Output of a DFT surrogate for materials that may not exist (not first-principles results)

Ca3PrZr3ScO12 [Cmcm] | ML-r2SCAN and r2SCAN+rVV10 | ε∞: 4.2
SnSe₂ monolayer contacted by TiN(100) | ML-r2SCAN+rVV10 with HSE06 band edges (remark: this method failed a lab check) | Schottky barrier Φn: 0.0 eV
RhGeTe [Pbca, No. 61], Tlᵢ center | ML-HSE06 (remark: further charges may be stable) | E(1+/0) - E_VBM: 0.7 eV
PdPtCl₆ [C2/m, No. 12] | ML-r2SCAN+rVV10 | compression modulus: 19 GPa
monoclinic Bi₂In₄S₉(001) with a cubic ZnSe(100) overlayer | ML-r2SCAN+rVV10 with HSE06 band edges | valence-band edge of ZnSe above that of Bi₂In₄S₉: 0.8 eV
WSSe monolayer (Se side down) contacted by Tl(10-10) | ML-r2SCAN+rVV10 | unrelaxed interfacial cleavage energy: 0.4 J/m²
Ca(111) bonded to LaAlO₃(10−10) | ML-r2SCAN+rVV10 (remark: this method failed a lab check) | work of separation W_sep: 1.3 J/m²
Rb₂BiNpSe₄ [P2/m, No. 10] | ML-r2SCAN+rVV10 | CBM effective mass: 0.3 m0